Within ML-r2SCAN+rVV10 with HSE06 band edges, Au(111) in contact with SrO(110) is found to have a Schottky barrier to the conduction band of 2.49 eV.
K(110) in contact with corundum-structured Al2O3(0001) was studied in ML-r2SCAN+rVV10 with HSE06 band edges, where its Schottky barrier to the conduction band equals 2.90 eV.